ML-r2SCAN+rVV10 predicts that a BaNiF$_{6}$(11-20)/SrZnO$_{2}$(001) stack, fit 3 (remark: this method failed a lab check) has a work of separation per unit area of 1.1 J/m².
ML-r2SCAN+rVV10 predicts that a GdInO$_{3}$(10-10)/Sb$_{2}$Te$_{3}$(0001) stack (remark: this method failed a lab check) has a work of separation per unit area of 0.4 J/m².
ML-r2SCAN+rVV10 predicts that R-3c AlF3(0001) on Fdd2 Au2O3(110) (remark: this method failed a lab check) has a work of separation per unit area of 1.5 J/m².
ML-r2SCAN+rVV10 predicts that a RuAl(100)/Ba$_{2}$PdF$_{6}$(100) stack, fit 2 (remark: this method failed a lab check) has a work of separation per unit area of 1.4 J/m².
ML-r2SCAN+rVV10 gives a Na$_{2}$HgO$_{2}$(001)/PbS(100) stack (remark: this method failed a lab check) a work of separation per unit area of 0.4 J/m².
ML-r2SCAN+rVV10 predicts that a TiAl(101)/BaCu$_{2}$Se$_{2}$(001) stack (remark: this method failed a lab check) has a work of separation per unit area of 2.5 J/m².
ML-r2SCAN+rVV10 gives an YbSi$_{2}$(11-21)/TlBiTe$_{2}$(10-14) stack (remark: this method failed a lab check) a work of separation per unit area of 0.8 J/m².
ML-r2SCAN+rVV10 predicts that P63/mmc Re(0001) on Fd-3m Si(111), fit 3 (remark: this method failed a lab check) has a work of separation per unit area of 3.8 J/m².
ML-r2SCAN+rVV10 predicts that an Ag(111)/CuRhO$_{2}$(01-12) stack (remark: this method failed a lab check) has a work of separation per unit area of 1.5 J/m².
ML-r2SCAN+rVV10 gives I41/amd Mg2NF(001) on R-3c Al2O3(0001) (remark: this method failed a lab check) a work of separation per unit area of 2.0 J/m².
ML-r2SCAN+rVV10 gives P4/mmm MnPt(110) on Fm-3m CaS(100) (remark: this method failed a lab check) a work of separation per unit area of 1.2 J/m².
ML-r2SCAN+rVV10 predicts that P-3m1 Sc2C(0001) on P63/mcm Ti5Si3(10-10) (remark: this method failed a lab check) has a work of separation per unit area of 3.1 J/m².
ML-r2SCAN+rVV10 predicts that an orthorhombic BaTiO$_{3}$(100)/Ni$_{3}$Sn$_{4}$(001) stack (remark: this method failed a lab check) has a work of separation per unit area of 1.3 J/m².
ML-r2SCAN+rVV10 gives a Cu(111)/BiInO$_{3}$(010) stack (remark: this method failed a lab check) a work of separation per unit area of 1.3 J/m².
ML-r2SCAN+rVV10 gives a Cu$_{3}$VSe$_{4}$(110)/MgS(100) stack (remark: this method failed a lab check) a work of separation per unit area of 0.6 J/m².
ML-r2SCAN+rVV10 gives a Sn(110)/BaAg$_{2}$(112) stack (remark: this method failed a lab check) a work of separation per unit area of 1.4 J/m².